According to an ML model of a dielectric-dependent hybrid with spin–orbit coupling, PbSn0.5Ti0.5O3/LaScO3 on BaSn0.5Ge0.5O3(001) (remark: this method failed a lab check) has an electron barrier from the first layer into the second of 2.19 eV.
At the ML-r²SCAN+rVV10 level, a (201) slab of H<sub>11</sub>C<sub>10</sub>BrO in #113 shows an ionization potential of 5.53 eV.